Estimates, from a fitted model

# ML-estimated polycrystalline bulk modulus [GPa]; ML-estimated melting point T_m [K]; ML-estimated Debye temperature θ_D [K]; ML-estimated thermal conductivity k [W/(m K)]
TeRu$_2$ is 151 1521 250 9.3
Na$_2$CuW$_2$O$_8$ is 71 1255 330 2.49
IrBa$_2$S$_4$ is 58 1566 230 1.19
DyNO$_4$ (I4$_1$/amd) is 90 1257 370 4.18
VHoSe$_4$ is 51 1383 210 1.63
Al$_{0.539}$Tm$_3$Te$_{3.25}$S$_{0.75}$ is 53 1800 200 0.78
Mg$_{12}$Tm is 38.6 897 360 42.3
Mg$_{0.9}$Pb$_{0.1}$O is 143 2193 680 5.1
As2CdSb2Sn2Zn is 56 832 230 1.95
FeNbCa$_2$O$_6$ (P2$_1$/c) is 167 2085 560 3.20
TiLa$_2$ (P6$_3$/mmc) is 36.3 1150 180 7.2
BaP3O8 is 46.2 1131 360 2.13
Co$_4$TbP$_{12}$ is 156 1593 600 8.0
Er$_2$Ce$_2$O$_7$ is 171 2512 420 5.5
Zr3Ga (Pm-3n) is 101 1790 320 13.9
Ag$_4$TmGd$_3$Ge$_4$ is 90 1642 290 1.50
V$_{2.25}$As$_{0.75}$N$_{0.98}$O$_{0.05}$ is 200 1977 480 9.3
BiNi$_9$La$_2$ is 125 1497 300 10.9
Al$_{0.7}$Ga$_{0.3}$PO$_4$ is 35.2 1228 470 3.12
In1.5Ga0.5O3 is 188 2049 450 9.3
Fe$_{1.41}$Ni$_{1.59}$P is 182 1316 400 5.6
MnGd$_2$ (P6/mmm) is 38.3 1190 190 3.13
Zr4Ni2O is 154 1729 270 3.01
K4PbBr6 is 13.3 787 140 0.50